Predictions of a model fitted to DFT for real and hypothetical materials (not first-principles results).

Calculations on CoAl(110) on ThO2(111) (fluorite structure) with ML-r2SCAN+rVV10 (remark: this method failed a lab check) yield a work of separation of 1.1 J/m².
Calculations on CuPd (110) on a ruthenium diboride-structured OsB2 (110) substrate with ML-r2SCAN+rVV10 (remark: this method failed a lab check) yield a work of separation of 3.7 J/m².
Calculations on Pt (111) on a rock salt-structured KBr (001) substrate with ML-r2SCAN+rVV10 (remark: this method failed a lab check) yield a work of separation of 0.6 J/m².
Calculations on CuAu (101) on an Al-terminated 211 MAX-structured Ti2AlC (0001) substrate with ML-r2SCAN+rVV10 (remark: this method failed a lab check) yield a work of separation of 3.0 J/m².
Calculations on AgMg (110) on an olivine-structured BeAl2O4 (100) substrate with ML-r2SCAN+rVV10 (remark: this method failed a lab check) yield a work of separation of 1.7 J/m².
With ML-r2SCAN+rVV10, we obtain for Ir (001) on a fluorite-structured CoSi2 (110) substrate (remark: this method failed a lab check) a work of separation of 5.3 J/m².
With ML-r2SCAN+rVV10, we obtain for CuAu (101) on a scheelite-structured PbWO4 (101) substrate (remark: this method failed a lab check) a work of separation of 0.6 J/m².
With ML-r2SCAN+rVV10, we obtain for Au (111) on a rhombohedral oxyfluoride-structured YOF (0001) substrate (remark: this method failed a lab check) a work of separation of 0.4 J/m².